Estimates for ideal, clean interfaces

formula  theory  remark  work of separation [J/m^2]
Al2O3 (0001) (R-3c)/MnTe (0001) (P6_3/mmc)  ML-predicted r²SCAN+rVV10  -  0.3
Ca4Bi2O (001) (I4/mmm)/CaZn2P2 (0001) (P-3m1)  ML-predicted r²SCAN+rVV10  -  0.8
LaRu2 (110) (Fd-3m)/SiC (110) (F-43m)  ML-predicted r²SCAN+rVV10  this method failed a lab check: work of separation  3.6
P63/mmc Cr2AlC(0001) on R-3c CaCO3(10-11)  ML-predicted r²SCAN+rVV10  this method failed a lab check: work of separation  0.8
Hf5Te4 (100) (I4/m)/Ti6Ge5 (010) (Ibam)  ML-predicted r²SCAN+rVV10  -  1
MoP (10-10) (P-6m2)/Hf3Si2 (100) (P4/mbm)  ML-predicted r²SCAN+rVV10  -  3.3
TaRu (111) (P4/mmm)/RbTbSe2 (11-20) (R-3m)  ML-predicted r²SCAN+rVV10  this method failed a lab check: work of separation  1.8
R-3m Sb(0001) on I4/mmm NbPd3(101)  ML-predicted r²SCAN+rVV10  -  2.9
Th2N2Te (101) (I4/mmm)/BaS3 (101) (P-42_1m)  ML-predicted r²SCAN+rVV10  -  0.8
Zr5Al3C (10-10) (P6_3/mcm)/Nb5Se4 (110) (I4/m)  ML-predicted r²SCAN+rVV10  -  1.9
VRh3 (111) (Pm-3m)/GaP (110) (F-43m)  ML-predicted r²SCAN+rVV10  this method failed a lab check: work of separation  2.9
SrSnO3 (010) (Pnma)/Cu2CdSnS4 (001) (I-42m)  ML-predicted r²SCAN+rVV10  -  0.8
AgInTe2 (110) (I-42d)/BaTiO3 (210) (P4mm)  ML-predicted r²SCAN+rVV10  -  0.8
Fm-3m Rb2TeCl6(110) on Fd-3m Ge(110)  ML-predicted r²SCAN+rVV10  -  0.6
NiSi2 (110) (Fm-3m)/ScSb (100) (Fm-3m)  ML-predicted r²SCAN+rVV10  -  1.2
Pm-3m PrCd(111) on P-6m2 InSe(0001)  ML-predicted r²SCAN+rVV10  this method failed a lab check: work of separation  1.7
CuAu(101) on Ti-ended Ti2AlN(0001) (211 MAX structure)  ML-predicted r²SCAN+rVV10  this method has passed no lab check, and failed one on pairs that react  4.3
Yb (111) (Fm-3m)/GeSb2Te4 (0001) (R-3m)  ML-predicted r²SCAN+rVV10  this method failed a lab check: work of separation  1.4
Rh2P (100) (Fm-3m)/CdO (100) (Fm-3m)  ML-predicted r²SCAN+rVV10  this method failed a lab check: work of separation  1.9
AuSn (0001) (P6_3/mmc)/TlSbTe2 (0001) (R-3m)  ML-predicted r²SCAN+rVV10  this method failed a lab check: work of separation  0.7
Hf2Si (101) (I4/mcm)/SrGa4 (103) (I4/mmm)  ML-predicted r²SCAN+rVV10  -  2.5
TaN (11-20) (P-6m2)/WSe2 (0001) (P6_3/mmc)  ML-predicted r²SCAN+rVV10  this method failed a lab check: work of separation  1.2
Ti2C (111) (Fd-3m)/LaCd (111) (Pm-3m)  ML-predicted r²SCAN+rVV10  -  2.5
Co2Al9 (011) (P2_1/c)/NiS (11-20) (R3m)  ML-predicted r²SCAN+rVV10  -  2
ZrB12 (110) (Fm-3m)/ScPdSb (110) (F-43m)  ML-predicted r²SCAN+rVV10  this method failed a lab check: work of separation  2.7
Pm-3m Ti3AlN(111) on Pnma Cr3C(010)  ML-predicted r²SCAN+rVV10  -  5.2
AuZn (100) (Pm-3m)/Ga3PO7 (11-20) (R3m)  ML-predicted r²SCAN+rVV10  this method failed a lab check: work of separation  2.4
P63/mmc Ta2AlC(0001) on R-3m MoB2(10-14)  ML-predicted r²SCAN+rVV10  -  5.1
NbC (001) with a Ca (111) overlayer  ML-predicted r²SCAN+rVV10  this method has passed no lab check, and failed one on pairs that react  1.9
RhSi (111) (P2_13)/Pt2B (0001) (P6_3/mmc)  ML-predicted r²SCAN+rVV10  -  3.4
PdCoO2 (01-12) (R-3m)/VTc (110) (Pm-3m)  ML-predicted r²SCAN+rVV10  -  3.6
Ta4AlC3 (0001) (P6_3/mmc)/CaSnO3 (100) (Pnma)  ML-predicted r²SCAN+rVV10  this method failed a lab check: work of separation  3.4